Machine-learning estimates, not calculations

Li3Sb(100)/LaNbO4(110) interface
functional: ML-r2SCAN+rVV10
work of separation: 1.71 J/m^2

TiGa3(001)/YIr2(100) interface
functional: ML-r2SCAN+rVV10
work of separation: 4.25 J/m^2